- Al7SeOF17 [C2/c]: ML-r2SCAN, quasi-harmonic to first order direction-averaged linear expansion coefficient α_L(300 K) computed with the r2SCAN functional 10.8 ppm/K
- Pt4Cu3Sn [I4/mmm]: ML-r²SCAN enthalpy of formation -0.29 eV per atom
- AuGa/BeTe(110): ML-r²SCAN specific interface energy γ_i 0.73 J/m2
- F-43m ZnTe(110) on P63mc CdS(10-10): ML-r2SCAN+rVV10 with HSE06 band edges barrier height for holes going from ZnTe to CdS 1.16 eV
- MgCu4P2 [R-3m]: ML-HSE06 estimated E_gap 0.00 eV
- MgGa3Cu3P4Pd(1 1 0) [Pmm2]: ML-RPBE adsorption energy of atomic nitrogen at the GGA-RPBE level 0.56 eV
- amorphous SiO2/HfO2 with a dipole layer of Sm oxide: ML-r²SCAN (remark: a learned potential made the glass; this method failed a lab check; the HfO2 is largely crystalline) threshold voltage shift ΔV_th -0.492 V
- Ba3Sr3Ga2Pd6(1 0 0) [C2/m]: ML-r²SCAN work function 2.38 eV
- Al4Ga6As5P5 [P-4m2], vacancy on the As sublattice: ML-r2SCAN with HSE06 band edges (remark: further charges may be stable) (0/-1) acceptor level above the valence band 1.12 eV
- LuTaO4 [C2/c], Mo substituting for Ta: ML-r2SCAN with HSE06 band edges (remark: further charges may be stable) (0/-1) acceptor level above the valence band 4.12 eV
- In0.6875Ga0.3125As/Hg0.125Mg0.875Se on GaP0.3125Sb0.6875(001): ML-HSE06 + spin-orbit coupling (remark: this method failed a lab check) barrier height for electrons going from In0.6875Ga0.3125As to Hg0.125Mg0.875Se 0.77 eV
- amorphous Al0.69Si0.26La0.05O1.63: an ML model of a learned potential mass density 2.95 g/cm^3